Surrogate-model predictions

Crystal, Theory, Work of separation [J/m²]
trigonal MgI2(0001) grown on cubic K2SiF6(111), ML-r2SCAN+rVV10, 0.16
P63/mmc V2GaC(0001) on P-31c Ti3O(0001), ML-r2SCAN+rVV10, 5.06